Neural-network predictions (not first-principles results).

Q: What does ML-r2SCAN+rVV10 shifted to the HSE06 gap give for tetragonal Li2TcBr5I (P4122, no. 91)?
A: The birefringence Δn at 589 nm is 0.131.